Estimates, from a fitted model

Columns: ML-estimated thermal conductivity [W/(m K)]; ML-estimated formation energy [eV/atom]; ML-estimated melting point [K]; ML-estimated volume per atom [Å^3]
Mo₂BaNaAsSe₈ 0.71 -0.78 1006 26
As₄CsO₁₂Yb 3.09 -1.95 1344 15.3